Values estimated by a neural network

Crystal  Functional  Remark  Electron barrier from the first layer into the second [eV]
β-Al₀.₂₅Ga₁.₇₅O₃/β-In₀.₅Ga₁.₅O₃ heterojunction (substrate: β-Al₀.₅In₀.₂₅Ga₁.₂₅O₃(001))  an ML model of a dielectric-dependent hybrid+SOC  this method failed a lab check  -0.48
β-Al₀.₅In₀.₂₅Ga₁.₂₅O₃/β-Al₀.₅Ga₁.₅O₃ heterojunction (substrate: β-Al₀.₂₅Ga₁.₇₅O₃(001))  an ML model of a dielectric-dependent hybrid+SOC  this method failed a lab check  0.21